Estimated by a model fitted to DFT

formula; theory; remark; result
AuZn(111) [Pm-3m]/Cr5B3(001) [I4/mcm] stack; surrogate r²SCAN+rVV10; -; separation work 3.55 J/m^2
MoB2(01-12) [R-3m]/Ta2AlC(0001) [P63/mmc] stack; surrogate r²SCAN+rVV10; -; separation work 4.48 J/m^2
NbN(10-10) [P-6m2]/Zr2Ni(211) [I4/mcm] stack; surrogate r²SCAN+rVV10; -; separation work 4.08 J/m^2
I4/mmm Y2BiO2(001) on Fm-3m Na2S(111); surrogate r²SCAN+rVV10; this method failed a lab check: work of separation; separation work 0.58 J/m^2
PdHg(101) [P4/mmm]/Co(110) [Fm-3m] stack; surrogate r²SCAN+rVV10; -; separation work 2.73 J/m^2
NbRu(110) [P4/mmm]/ScSb(100) [Fm-3m] stack; surrogate r²SCAN+rVV10; -; separation work 2.48 J/m^2
Pd3Te2(010) [Cmcm]/V2AlC(0001) [P63/mmc] stack; surrogate r²SCAN+rVV10; -; separation work 3.45 J/m^2
CuZn(110) on B-ended Mo2B(001) (CuAl2 structure); surrogate r²SCAN+rVV10; this method has passed no lab check, and failed one on pairs that react; ideal work of separation (W_sep) 3.16 J/m^2
P-3m1 Sc2C(01-11) on I4/mcm Ni2B(101); surrogate r²SCAN+rVV10; -; separation work 3.71 J/m^2
TaNi3(010) [Pmmn]/RuO2(101) [P42/mnm] stack; surrogate r²SCAN+rVV10; -; separation work 4.09 J/m^2
Nb2C(201) [Pnma]/DyH2(111) [Fm-3m] stack; surrogate r²SCAN+rVV10; -; separation work 2.48 J/m^2
NbIr3(100) [Pm-3m]/Ti3AlC2(0001) [P63/mmc] stack; surrogate r²SCAN+rVV10; -; separation work 6.41 J/m^2
Co2FeAl(111) [Fm-3m]/BeTe(110) [F-43m] stack; surrogate r²SCAN+rVV10; this method failed a lab check: work of separation; separation work 1.77 J/m^2
InSe(0001) [P-6m2]/SrV2O6(100) [Pnma] stack; surrogate r²SCAN+rVV10; -; separation work 0.19 J/m^2
PrH2(110) [Fm-3m]/ZrN(100) [Fm-3m] stack; surrogate r²SCAN+rVV10; -; separation work 1.38 J/m^2
MoS2(0001) [P63/mmc]/Tl2PtCl6(111) [Fm-3m] stack; surrogate r²SCAN+rVV10; -; separation work 0.26 J/m^2